Learned estimates of DFT results for known or invented materials (not calculations):

Mg2TeSe5 [P21212] was studied in ML-r²SCAN+rVV10, where its predicted smallest direct gap including spin–orbit coupling (SOC) equals 0.82 eV. Within ML-HSE06, Ag$_2$La$_2$Te$_3$Se [No. 8] is found to have a predicted smallest direct gap including spin–orbit coupling (SOC) of 1.48 eV. AlGaAg$_2$O$_4$ [No. 12] was studied in ML-HSE06, where its predicted smallest direct gap including spin–orbit coupling (SOC) equals 3.19 eV. C$_{10}$H$_8$F$_2$HgN$_2$S$_2$ [No. 15] was studied in ML-r²SCAN+rVV10, where its predicted smallest direct gap including spin–orbit coupling (SOC) equals 3.41 eV.